Machine-learning estimates, not calculations

When a pair made of a Fe dopant on a Hf site and a Ti dopant on a Hf site in m-HfO₂ is calculated with ML-HSE06 (remark: shallow levels aren't counted), the (2-/-) defect level below the bottom of the conduction band is 2.38 eV.